Estimates for ideal, clean interfaces

| Compound | Functional | Remark | Work of separation [J/m²] |
|---|---|---|---|
| 1:2 ordered perovskite Ba$_{3}$MgNb$_{2}$O$_{9}$ (01-11) covered by tetragonal PaAs$_{2}$ (001) | ML-r2SCAN+rVV10 | this method failed a lab check: work of separation | 1.3 |
| cubic SrCl$_{2}$ (111) covered by cubic BaSnO$_{3}$ (110) | ML-r2SCAN+rVV10 | - | 0.9 |